Surrogate-model predictions

{"compound": "Ba3As2O8(0001)/MgAl2O4(111) interface", "method": "ML-r²SCAN+rVV10", "W_sep [J/m^2]": 2.3}
{"compound": "P21/c Pt5Se4(001) on P4/mcc TaTe4(110)", "method": "ML-r²SCAN+rVV10", "W_sep [J/m^2]": 0.6}
{"compound": "Im-3m Fe(100) on Pm-3n V3Si(100)", "method": "ML-r²SCAN+rVV10", "W_sep [J/m^2]": 4.5}
{"compound": "Pt(001)/ZnTiO3(10−14)", "method": "ML-r²SCAN+rVV10", "remark": "this method failed a lab check: a work of adhesion's change between two substrates", "W_sep [J/m^2]": 1.3}
{"compound": "NdOBr(001)/Bi2O2Se(112) interface", "method": "ML-r²SCAN+rVV10", "W_sep [J/m^2]": 0.3}
{"compound": "Ti(0001)/MoSi-terminated Mo3Si(001)", "method": "ML-r²SCAN+rVV10", "remark": "this method has passed no lab check, and failed one on pairs that react", "W_sep [J/m^2]": 4.7}
{"compound": "R-3 ZnTiO3(0001) on C2/m Ga4GeO8(20-1)", "method": "ML-r²SCAN+rVV10", "W_sep [J/m^2]": 0.5}
{"compound": "α-W(110)/LaGa2(10-12) interface", "method": "ML-r²SCAN+rVV10", "W_sep [J/m^2]": 3.2}
{"compound": "R32 Ni3S2(01-12) on Pm-3m SrTiO3(110)", "method": "ML-r²SCAN+rVV10", "remark": "this method failed a lab check: work of separation", "W_sep [J/m^2]": 1.6}
{"compound": "Ta4N5(001)/YPd3(111) interface", "method": "ML-r²SCAN+rVV10", "W_sep [J/m^2]": 2.5}
{"compound": "Co(0001) on SrF2(111) (fluorite structure)", "method": "ML-r²SCAN+rVV10", "remark": "this method failed a lab check: a work of adhesion's change between two substrates", "W_sep [J/m^2]": 0.5}
{"compound": "Ta2B(001)/perovskite CaSnO3(010) interface", "method": "ML-r²SCAN+rVV10", "remark": "this method failed a lab check: work of separation", "W_sep [J/m^2]": 4.1}